Surrogate-model predictions

cubic Mo<sub>3</sub>Ge(100)/cubic beryllium selenide (110); ML-predicted r²SCAN+rVV10 (remark: this method failed a lab check: work of separation); work of separation per unit area: 1.27 J m⁻²
trigonal Sm<sub>2</sub>O<sub>2</sub>Se(01-11)/cubic potassium zinc fluoride (110); ML-predicted r²SCAN+rVV10; work of separation per unit area: 0.81 J m⁻²
Pm-3m MgAu(110) on Cmmm Nb5B6(010); ML-predicted r²SCAN+rVV10; work of separation per unit area: 2.95 J m⁻²
orthorhombic copper germanium telluride (010)/cubic cesium hexachlorostannate (110); ML-predicted r²SCAN+rVV10 (remark: this method failed a lab check: work of separation); work of separation per unit area: 0.16 J m⁻²
hexagonal BaAg<sub>5</sub>(0001)/orthorhombic BaPdS<sub>2</sub>(010); ML-predicted r²SCAN+rVV10 (remark: this method failed a lab check: work of separation); work of separation per unit area: 1.12 J m⁻²
I4/mmm Pa(101) on P4/nmm TaMoN(001); ML-predicted r²SCAN+rVV10; work of separation per unit area: 3.52 J m⁻²
rhombohedral RbTmO<sub>2</sub>(10-14)/perovskite gadolinium orthogallate (100); ML-predicted r²SCAN+rVV10; work of separation per unit area: 1.42 J m⁻²
titanium disilicide (010) [Cmcm]/L10 NbIr(101); ML-predicted r²SCAN+rVV10; work of separation per unit area: 4.47 J m⁻²
tetragonal CoPt(101)/fcc copper(111); ML-predicted r²SCAN+rVV10; work of separation per unit area: 3.57 J m⁻²
rhombohedral Ba<sub>3</sub>W<sub>2</sub>O<sub>9</sub>(01-12)/orthorhombic dicalcium silicide (011); ML-predicted r²SCAN+rVV10; work of separation per unit area: 0.94 J m⁻²
P4/mbm Mo3B2(201) on P63/mmc WSe2(0001); ML-predicted r²SCAN+rVV10 (remark: this method failed a lab check: work of separation); work of separation per unit area: 0.86 J m⁻²
cubic iron rhodium (110)/zinc-blende aluminum antimonide (111)A; ML-predicted r²SCAN+rVV10 (remark: this method failed a lab check: work of separation); work of separation per unit area: 2.03 J m⁻²
tetragonal PdHg(110)/zinc-blende zinc telluride (111)B; ML-predicted r²SCAN+rVV10 (remark: this method failed a lab check: work of separation); work of separation per unit area: 0.92 J m⁻²
tetragonal Ba<sub>2</sub>ZnN<sub>2</sub>(001)/tetragonal strontium disulfide (001); ML-predicted r²SCAN+rVV10; work of separation per unit area: 0.69 J m⁻²
trigonal CaZn<sub>2</sub>P<sub>2</sub>(10-11)/A-type neodymium oxide (0001); ML-predicted r²SCAN+rVV10; work of separation per unit area: 0.79 J m⁻²
rhombohedral nickel subsulfide (10-11)/orthorhombic barium titanate (100); ML-predicted r²SCAN+rVV10 (remark: this method failed a lab check: work of separation); work of separation per unit area: 1.25 J m⁻²
rhombohedral strontium cyanamide (01-12)/C-type praseodymium(III) oxide (110); ML-predicted r²SCAN+rVV10; work of separation per unit area: 1.23 J m⁻²
fcc silver(110)/cubic YPd<sub>3</sub>(111); ML-predicted r²SCAN+rVV10; work of separation per unit area: 2.34 J m⁻²
Fm-3m ScS(100) on Pnma CsPbBr3(010); ML-predicted r²SCAN+rVV10 (remark: this method failed a lab check: work of separation); work of separation per unit area: 0.66 J m⁻²
Cmmm Ta5B6(010) on Pca21 HfO2(100); ML-predicted r²SCAN+rVV10 (remark: this method failed a lab check: work of separation); work of separation per unit area: 1.71 J m⁻²
Pnnm FeSe2(101) on I-4 ZnGa2Te4(100); ML-predicted r²SCAN+rVV10; work of separation per unit area: 0.49 J m⁻²
hexagonal Ta<sub>4</sub>AlC<sub>3</sub>(0001)/hexagonal SrPd<sub>5</sub>(10-10); ML-predicted r²SCAN+rVV10; work of separation per unit area: 4.66 J m⁻²
monoclinic Hf<sub>2</sub>Te(001)/hexagonal Pd<sub>2</sub>Ge(11-21); ML-predicted r²SCAN+rVV10; work of separation per unit area: 1.84 J m⁻²
cubic aluminum phosphide (110)/tetragonal silver tetrafluoroaurate (110); ML-predicted r²SCAN+rVV10; work of separation per unit area: 1.23 J m⁻²